Surrogate-model predictions

Calculations on the tin vacancy neighboring an arsenic substitutional on oxygen in tetragonal rutile SnO$_{2}$ with surrogate HSE yield a binding energy (positive if they attract) (Fermi level at the valence band's top) of 6.72 eV. Calculations on a silicon substitutional on nitrogen neighboring an aluminum substitutional on gallium in wurtzite GaN (P6$_{3}$mc) with ML-HSE yield a binding energy (positive if they attract) (Al_Ga(0) + Si_N(+1) → Al_Ga–Si_N(+1)) of -0.13 eV. Calculations on a tellurium substitutional on phosphorus neighboring a silver substitutional on gallium in zinc-blende GaP with ML-estimated HSE yield a binding energy (positive if they attract) (Ag_Ga(-1) + Te_P(+1) → Ag_Ga–Te_P(0)) of 0.66 eV. With ML-predicted HSE, we obtain for a calcium substitutional on hafnium neighboring an aluminum substitutional on hafnium in ferroelectric orthorhombic HfO$_{2}$ a binding energy (positive if they attract) (Al_Hf(-1) + Ca_Hf(-2) → Al_Hf–Ca_Hf(-3)) of -0.06 eV. Calculations on the carbon interstitial neighboring the gallium vacancy in β-Ga$_{2}$O$_{3}$ with surrogate HSE yield a binding energy (positive if they attract) (v_Ga(-3) + C_i(+2) → v_Ga–C_i(-1)) of 4.71 eV. With ML-HSE, we obtain for the sodium interstitial neighboring an iron substitutional on titanium in antiferrodistortive TiSrO$_{3}$ a binding energy (positive if they attract) (between neutral defects) of 2.65 eV. Calculations on a scandium substitutional on aluminum neighboring a rhenium substitutional on aluminum in corundum (Al$_{2}$O$_{3}$) with surrogate HSE yield a binding energy (positive if they attract) (Re_Al(+4) + Sc_Al(0) → Re_Al–Sc_Al(+4)) of 0.04 eV. With ML-HSE, we obtain for In on B's site next to W on B's site in cubic BAs (F-43m) a binding energy (positive if they attract) (In_B(0) + W_B(+2) → In_B–W_B(+2)) of 0.03 eV. With ML-estimated HSE, we obtain for yttrium on a lattice site neighboring sulfur on a lattice site in diamond cubic Si (Fd-3m) a binding energy (positive if they attract) (S_Si(0) + Y_Si(-1) → S_Si–Y_Si(-1)) of 1.5 eV. Calculations on an oxygen self-interstitial neighboring the carbon interstitial in cuprite (Cu$_{2}$O) with ML-estimated HSE yield a binding energy (positive if they attract) (C_i(0) + O_i(-1) → C_i–O_i(-1)) of 1.54 eV. Calculations on F on O's site next to Si on Ce's site in ceria (CeO2) (Fm-3m) with ML-HSE yield a binding energy (positive if they attract) (F_O(+1) + Si_Ce(+1) → F_O–Si_Ce(+2)) of 0.22 eV. With estimated HSE, we obtain for the hydrogen interstitial neighboring silver on a lattice site in cubic diamond (C) a binding energy (positive if they attract) (Fermi level at the valence band's top) of 1.92 eV. Calculations on Na on Ca's site next to Zr on Ca's site in CaF2 (Fm-3m) with ML-predicted HSE yield a binding energy (positive if they attract) (Na_Ca(0) + Zr_Ca(+2) → Na_Ca–Zr_Ca(+2)) of 0.34 eV. Calculations on Ca on Si's site next to Se on O's site in α-quartz SiO2 (P3221) with estimated HSE yield a binding energy (positive if they attract) (between neutral defects) of 3.86 eV. Calculations on Ga on Al's site next to Zn on Al's site in zinc-blende AlAs (F-43m) with ML-HSE yield a binding energy (positive if they attract) (between neutral defects) of -0.01 eV. Calculations on a selenium substitutional on carbon neighboring a palladium substitutional on silicon in 4H-SiC (P6$_{3}$mc) with surrogate HSE yield a binding energy (positive if they attract) (Fermi level at mid-gap) of 1.92 eV. With ML-predicted HSE, we obtain for the iron interstitial neighboring the chromium interstitial in rutile GeO$_{2}$ a binding energy (positive if they attract) (Cr_i(+2) + Fe_i(+2) → Cr_i–Fe_i(+4)) of -0.73 eV. Calculations on Cd on Zn's site next to Zr on Zn's site in zinc-blende ZnSe (F-43m) with estimated HSE yield a binding energy (positive if they attract) (Cd_Zn(0) + Zr_Zn(+2) → Cd_Zn–Zr_Zn(+2)) of 0.11 eV. With estimated HSE, we obtain for a phosphorus substitutional on aluminum neighboring a lithium substitutional on aluminum in wurtzite AlN a binding energy (positive if they attract) (between neutral defects) of 7.35 eV. With surrogate HSE, we obtain for a rhenium substitutional on indium neighboring a phosphorus substitutional on indium in bixbyite In$_{2}$O$_{3}$ (Ia-3) a binding energy (positive if they attract) (Fermi level at the host's own trapped hole's level) of -2.21 eV. With ML-estimated HSE, we obtain for an indium-on-oxygen antisite neighboring an iron substitutional on indium in InGaZnO$_{4}$ (indium gallium zinc oxide) (P2/m) (ordered alloy) a binding energy (positive if they attract) (Fe_In(0) + In_O(+4) → Fe_In–In_O(+4)) of 1.8 eV. With ML-predicted HSE, we obtain for a scandium substitutional on tungsten neighboring a germanium substitutional on tungsten in 2H-WS$_{2}$ (P6$_{3}$/mmc) a binding energy (positive if they attract) (Fermi level at the valence band's top) of 0.14 eV. Calculations on N on Ge's site next to interstitial Ge in diamond-cubic Ge (Fd-3m) with estimated HSE yield a binding energy (positive if they attract) (Fermi level at the conduction band's bottom) of 2.46 eV. With estimated HSE, we obtain for the lithium interstitial neighboring the beryllium interstitial in zircon (ZrSiO$_{4}$) a binding energy (positive if they attract) (Fermi level at the valence band's top) of -0.56 eV.